Estimates, from a fitted model

For each compound: ML-estimated band gap [eV]; ML-estimated thermal conductivity k [W/(cm K)]; ML-estimated highest zone-center phonon frequency [THz]; ML-estimated Debye θ [K]
In0.81Sn0.19Bi2Te4 is 0.31, 0.0061, 4.4, 150
In₀.₁₄Ga₀.₈As₀.₂P₀.₈₆ is 2.04, 0.09, 11, 380
iron sesquisulfide (Fe₂S₃) is 0.82, 0.051, 12, 380
Cu2.06Zn0.765Pd0.255Ge0.57Si0.41Se4 is 1.38, 0.017, 12, 260
tin lead selenide (Sn₀.₁₈Pb₀.₈₂Se) is 0.05, 0.012, 1.5, 180
cadmium gallium silver selenide (Cd₂GaAgSe₄) is 1.44, 0.012, 7.2, 190
Si₀.₂Pt₀.₈C is 1.37, 0.15, 42, 300
La₅P₂O₉Cl₃ is 5.18, 0.026, 26, 330
BaCaS2 is 4.00, 0.039, 7.7, 300
Ba3Bi4S9 is 1.21, 0.0069, 8.4, 210
Y4Br2O5 is 5.69, 0.036, 19, 340
barium ruthenium oxide (Ba₂Ru₂O₇) is 0.51, 0.020, 22, 330
SrCsPS₄ is 3.92, 0.009, 17, 200
KPS₂O₈ is 7.44, 0.021, 39, 320
lanthanum thallium silver telluride (LaTl₂Ag₃Te₄) is 0.79, 0.0035, 4.5, 140
Ca2FeWO6 is 1.37, 0.024, 24, 450
LiAl2AgS4 is 3.70, 0.016, 14, 330
LiSiS6 (Cmce) is 2.86, 0.023, 19, 260
PrSbO4 is 3.75, 0.045, 22, 420
Ta0.98Nb0.02IrSn is 1.68, 0.076, 6.1, 290
aluminum hafnium sulfide (Al₂HfS₅) (Pnma) is 2.59, 0.022, 15, 360
PTlCoSe₃ is 1.26, 0.010, 13, 160
Mg5Ge4H2O14 is 5.31, 0.051, 54, 580
ZnMoN₁.₈₄O₀.₁₆ is 1.32, 0.12, 25, 520